crystal; symmetry; method; surface energy γ [J m⁻²]
(110) HfNi7 surface; No. 225; ML-DFT-r2SCAN; 2.4